Machine-learning estimates, not calculations

## 4H-SiC [P63mc], nearest-neighbor pair of interstitial fluorine and a bismuth atom occupying a silicon site
ML-estimated HSE06 results
pair binding energy (Bi_Si(+1) + F_i(+1) → Bi_Si–F_i(+2)): -0.24 eV

## baddeleyite-type HfO2, Sr_Hf substitutional defect with the Be interstitial as its nearest neighbour
ML-estimated HSE06 results
remark: shallow levels aren't counted
ε(0/-2) referenced to the valence band edge: 4.82 eV

## Al2O3 [R-3c], tellurium migration by the vacancy mechanism, corundum, on O's site, paired with a vacancy of O, charge +2
surrogate r2SCAN results
diffusion barrier: 3.25 eV